However they are worded, all statements below give machine-learned estimates of the named method's results, not calculations or measurements. Some random noise has been added.

Q: What is the ML-estimated DFT (r2SCAN) interface segregation energy (referenced to the dopant inside the semiconductor, negative if the best interface site attracts it) for Ru at an interstitial site at the interface of Sn on Si (001) (remark: an idealized interface)? A: -1.94 eV.
The bulk-to-interface segregation energy for substitutional B at the junction of Os and Ge (111) (remark: an idealized interface), according to ML-estimated DFT (r2SCAN), is about -0.4 eV.
System: a single Se atom replacing Ge at the NbGe2 (CrSi2 type)/Ge (110) interface (remark: an idealized interface); functional: ML-estimated DFT (r2SCAN); interfacial segregation energy: about -2.6 eV.
Evaluating the segregation energy (energy change on moving the dopant from inside the semiconductor to its most stable interface site) for the Au/Si (001) heterointerface hosting substitutional As (remark: an idealized interface) with ML-estimated DFT (r2SCAN) gives -0.8 eV.
According to ML-estimated DFT (r2SCAN), the dopant segregation energy (positive if the dopant prefers the semiconductor interior to every interface site) for interstitial B at the Zn/Si (001) interface (remark: an idealized interface) equals -2.54 eV.
When substitutional B on the Si site at the boundary between SiGe (110) and a film of Tm (remark: an idealized interface) is treated with ML-estimated DFT (r2SCAN), the segregation energy (final minus initial energy as the dopant leaves the semiconductor interior for the best interface site) is -0.48 eV.
Entry for P on the Si sublattice at the boundary between Si (001) and a film of a-Zr0.9Y0.1O1.95 (remark: an idealized interface; a learned potential made the glass): ML-estimated DFT (r2SCAN) minimum segregation energy (interface minus semiconductor interior, at the most favourable site) = about -0.93 eV.
As for a single S interstitial at the buried interface of a-La0.9Ga0.1O1.5-covered SiGe (001) (remark: an idealized interface; a learned potential made the glass), the interfacial segregation energy (energy at the preferred interface site, taking the semiconductor interior as zero) with ML-estimated DFT (r2SCAN) comes out at -2.6 eV.
According to ML-estimated DFT (r2SCAN), the segregation energy (final minus initial energy as the dopant leaves the semiconductor interior for the best interface site) for a single Sc interstitial at the interface that Si (001) forms with a-Al0.6Ti0.4O1.7 (remark: an idealized interface; a learned potential made the glass) equals -2.9 eV.
Property: segregation energy per atom (most stable interface position minus a position inside the semiconductor); system: interstitial Mn at the a-B0.9Hf0.1O1.55/Si (001) interface (remark: an idealized interface; a learned potential made the glass); ML-estimated DFT (r2SCAN) value: -0.2 eV.
The short answer is that the ML-estimated DFT (r2SCAN) interfacial segregation energy for a substitutional P atom at the interface between Os (hcp) and Si (111) (remark: an idealized interface) is -0.7 eV.
The value we adopt for the ML-estimated DFT (r2SCAN) interface segregation energy of an interface between Mo and Si (001) containing Mn at an interstitial site (remark: an idealized interface) is about -2.04 eV.
Our ML-estimated DFT (r2SCAN) estimate of the solute segregation energy (energy with the dopant at its preferred interface site less that with it in the semiconductor) for the Na interstitial placed at the Lu3Si5-on-Ge (110) interface (remark: an idealized interface) is -0.9 eV.
The value we adopt for the ML-estimated DFT (r2SCAN) interface segregation energy (referenced to the dopant inside the semiconductor, negative if the best interface site attracts it) of a single Ru interstitial located at the Si (110)/Sr5Ge3 boundary (remark: an idealized interface) is -2.30 eV.
For interstitial Zn at the buried interface of HfGe2-covered Si (110) (remark: an idealized interface), the best-site segregation energy (interface minus semiconductor interior) at the ML-estimated DFT (r2SCAN) level of theory is -1.8 eV.
The dopant segregation energy (best interface site relative to the semiconductor interior, negative if the interface is preferred) for one Mg atom in place of a host Si atom at the a-La0.9Ga0.1O1.5/SiGe (001) interface (remark: an idealized interface; a learned potential made the glass), according to ML-estimated DFT (r2SCAN), is about -0.28 eV.
The interface segregation energy (referenced to the dopant inside the semiconductor, negative if the best interface site attracts it) obtained with ML-estimated DFT (r2SCAN) for the N_i defect in the interfacial region of alpha-FeSi2 (tetragonal)/SiGe (001) (remark: an idealized interface) is -1.6 eV.
The bulk-to-interface segregation energy for an interstitial Na atom at an interface site in the a-Lu0.8Ti0.2O1.6/Si (001) stack (remark: an idealized interface; a learned potential made the glass), according to ML-estimated DFT (r2SCAN), is -3.0 eV.
